Estimates for ideal, clean interfaces

Calculations on C2/m CuAl(001) on Pm-3m Ti3AlN(110) with surrogate r2SCAN+rVV10 yield a work of separation of 3.93 J/m². Calculations on orthorhombic Cr₃C₂(100) with a cubic NiMnSb(110) overlayer with surrogate r2SCAN+rVV10 yield a work of separation of 3.4 J/m². With surrogate r2SCAN+rVV10, we obtain for tetragonal WO₃(001) with a hexagonal Mn₅Ge₃(101̄0) overlayer (remark: this method failed a lab check: work of separation) a work of separation of 1.05 J/m². With surrogate r2SCAN+rVV10, we obtain for orthorhombic PbBi₂S₄(001) with a cubic MgAu(111) overlayer (remark: this method failed a lab check: work of separation) a work of separation of 1.09 J/m². With surrogate r2SCAN+rVV10, we obtain for tetragonal CoF₂(110) with a tetragonal MgSb₂O₆(001) overlayer a work of separation of 1.46 J/m². With surrogate r2SCAN+rVV10, we obtain for Be(0001) bonded to ZrO2-terminated BaZrO₃(001) (remark: this method failed a lab check: a work of adhesion's change between two substrates) a work of separation of 0.94 J/m². With surrogate r2SCAN+rVV10, we obtain for rhombohedral RbTbS₂(101̄4) with a hexagonal MoC(101̄0) overlayer (remark: this method failed a lab check: work of separation) a work of separation of 0.96 J/m². With surrogate r2SCAN+rVV10, we obtain for Pm-3m Mg3NF3(100) on F-43m CuI(110) a work of separation of 0.65 J/m².